Machine-learning estimates, not calculations

Q: What does ML-r²SCAN+rVV10 give for nickel(II) sulfide (02-21) on silicon(110) (remark: this method failed a lab check: work of separation)?
A: The work of separation is 2.08 J/m².

Q: What does ML-r²SCAN+rVV10 give for molybdenum disilicide (110) on CaZn2P2(0001) (remark: this method failed a lab check: work of separation)?
A: The work of separation is 1.56 J/m².

Task: estimate the ML-r²SCAN+rVV10 result for CuPd(110)/cobalt disilicide (110) (remark: this method has passed no lab check, and failed one on pairs that react).
Answer: work of separation 3.72 J/m²

Q: What does ML-r²SCAN+rVV10 give for chromium(110)/TiAl-terminated Ti3AlC(111) (remark: this method has passed no lab check, and failed one on pairs that react)?
A: The work of separation is 4.42 J/m².

Q: What does ML-r²SCAN+rVV10 give for zinc(10-10) on trigonal silica(10-11) (remark: this method failed a lab check: work of separation)?
A: The work of separation is 1.58 J/m².

Q: What does ML-r²SCAN+rVV10 give for TiRe(100) on zirconium(0001)?
A: The work of separation is 5.67 J/m².

Q: What does ML-r²SCAN+rVV10 give for niobium monoboride (010) on pentatitanium trisilicide (10-11)?
A: The work of separation is 4.72 J/m².

Q: What does ML-r²SCAN+rVV10 give for P63/mmc Zr2InN(0001) on Pnma AlO2H(100) (remark: this method failed a lab check: work of separation)?
A: The work of separation is 0.81 J/m².

Task: estimate the ML-r²SCAN+rVV10 result for Nb3B4(001) on molybdenum(111).
Answer: work of separation 4.59 J/m²

Q: What does ML-r²SCAN+rVV10 give for V2GaC(10-10) on lithium(110)?
A: The work of separation is 1.65 J/m².

Q: What does ML-r²SCAN+rVV10 give for Fd-3m SrPd2(111) on P3121 GaAsO4(0001) (remark: this method failed a lab check: work of separation)?
A: The work of separation is 2.39 J/m².

Task: estimate the ML-r²SCAN+rVV10 result for AuSn(0001) on copper germanide (100).
Answer: work of separation 1.76 J/m²

Task: estimate the ML-r²SCAN+rVV10 result for strontium titanate (100) on lithium arsenide (10-11).
Answer: work of separation 1.51 J/m²

Q: What does ML-r²SCAN+rVV10 give for Pm-3m Pd3Sn(100) on Pmc21 InGaN2(010) [wurtzite (10-10)] (remark: this method failed a lab check: work of separation)?
A: The work of separation is 2.45 J/m².

Task: estimate the ML-r²SCAN+rVV10 result for Im-3m Fe(110) on P63/m Nb3S4(11-20).
Answer: work of separation 2.07 J/m²

Task: estimate the ML-r²SCAN+rVV10 result for ditantalum nitride (0001) on SrMg2Sb2(0001) (remark: this method failed a lab check: work of separation).
Answer: work of separation 1.97 J/m²